Estimates, from a fitted model

Np2S5's ML-estimated enthalpy of formation ΔH_f is -1.55 eV/atom.